Estimates for ideal, clean interfaces

PdTe2(0001) deposited on BaNbO3(100) by ML-predicted r2SCAN+rVV10 → separation work 1.21 J/m2
Cmcm LaRh(001) on Pm-3m RuAl(111) by ML-predicted r2SCAN+rVV10 → separation work 3.69 J/m2
YB6(110) deposited on ferroelectric orthorhombic ZrO2(110) by ML-predicted r2SCAN+rVV10 (remark: this method failed a lab check: work of separation) → separation work 1.75 J/m2
Cu2SnS3(010) deposited on K2Pt(110) by ML-predicted r2SCAN+rVV10 → separation work 1.23 J/m2
Mo3Si(100) deposited on Pt(111) by ML-predicted r2SCAN+rVV10 → separation work 4.85 J/m2
Fm-3m Ir(111) on P3221 SiO2(10-10) by ML-predicted r2SCAN+rVV10 (remark: this method failed a lab check: work of separation) → separation work 2.66 J/m2
C2/m NiPS3(001) on P63/mmc AgCoO2(0001) by ML-predicted r2SCAN+rVV10 → separation work 1.03 J/m2
W2C(111) deposited on Tm(0001) by ML-predicted r2SCAN+rVV10 → separation work 3.98 J/m2
Si(100) deposited on LiI(100) by ML-predicted r2SCAN+rVV10 → separation work 0.5 J/m2
Fm-3m Ni(110) on F-43m ZnTe(110) by ML-predicted r2SCAN+rVV10 (remark: this method failed a lab check: work of separation) → separation work 2.23 J/m2
HfGeO4(001) deposited on ferroelectric orthorhombic ZrO2(110) by ML-predicted r2SCAN+rVV10 → separation work 2.09 J/m2
V8N(100) deposited on Pt(110) by ML-predicted r2SCAN+rVV10 → separation work 5.87 J/m2